Machine-learning estimates, not calculations

formula, theory, work of interfacial separation [J/m2]
film of Cmcm ScGe(010) on P63/mmc Co(0001), ML-r²SCAN+rVV10, 2.74
Fm-3m HfC(100) on P63/mmc Be(0001), ML-r²SCAN+rVV10, 2.05